ML-DFT-r2SCAN gives monoclinic La3ScAl12 (space group P2_1/c) a Pugh's ratio B/G of 1.4.
ML-DFT-r2SCAN predicts that CsCa2AgF6 (space group Cmmm) has a Pugh's ratio B/G of 2.5.
ML-DFT-r2SCAN predicts that hexagonal Y8Al4ZnIr6Pt (space group P6_3mc) has a Pugh's ratio B/G of 2.8.
ML-DFT-r2SCAN gives tetragonal La2SbMgO (space group P4/mmm) a Pugh's ratio B/G of 2.2.
ML-DFT-r2SCAN predicts that orthorhombic DyMnB4 (space group Pbam) has a Pugh's ratio B/G of 0.98.
ML-DFT-r2SCAN predicts that orthorhombic Na5ScW4O16 (space group C222) has a Pugh's ratio B/G of 2.2.
ML-DFT-r2SCAN gives La4BeB7Ir12 (space group C222) a Pugh's ratio B/G of 2.1.
ML-DFT-r2SCAN predicts that monoclinic Y2GaGe (space group P2_1/m) has a Pugh's ratio B/G of 1.4.
ML-DFT-r2SCAN predicts that OsAsN (space group Pmn21) has a Pugh's ratio B/G of 1.5.
ML-DFT-r2SCAN gives PdAgGe (space group F-43m) a Pugh's ratio B/G of 6.7.
ML-DFT-r2SCAN predicts that monoclinic BaPbV2O7 (space group Cc) has a Pugh's ratio B/G of 2.1.
ML-DFT-r2SCAN predicts that hexagonal Nb4InSb2As (space group P-6m2) has a Pugh's ratio B/G of 2.1.
ML-r2SCAN+rVV10 gives monoclinic Ge6H4N3NaO3S (space group P2_1/c) a Pugh's ratio B/G of 1.7.
ML-DFT-r2SCAN gives tetragonal Hf4IrAu3 (space group P4/mmm) a Pugh's ratio B/G of 4.1.
ML-DFT-r2SCAN predicts that tetragonal HfNiAg2 (space group P4/mmm) has a Pugh's ratio B/G of 3.2.
ML-DFT-r2SCAN gives NiZnGa2 (space group I-4m2) a Pugh's ratio B/G of 2.5.
ML-DFT-r2SCAN gives monoclinic CrNb2O8 (space group C2/c) a Pugh's ratio B/G of 2.0.
ML-DFT-r2SCAN predicts that triclinic La2Lu2Al5Ge2Rh5 (space group P1) has a Pugh's ratio B/G of 2.4.
ML-DFT-r2SCAN gives tetragonal Ca2La2GeSi (space group P4mm) a Pugh's ratio B/G of 1.5.
ML-DFT-r2SCAN predicts that monoclinic Mn3Co4ReGe8 (space group Pc) has a Pugh's ratio B/G of 1.7.
ML-DFT-r2SCAN predicts that triclinic AgScF4 (space group P1) has a Pugh's ratio B/G of 2.8.
ML-DFT-r2SCAN predicts that NiAs3 (space group Im-3) has a Pugh's ratio B/G of 1.7.
ML-r2SCAN+rVV10 predicts that monoclinic Na2CeCdSe4 (space group P2/m) has a Pugh's ratio B/G of 1.9.
ML-r2SCAN+rVV10 gives monoclinic RbGa3Se5 (space group P2_1/c) a Pugh's ratio B/G of 1.9.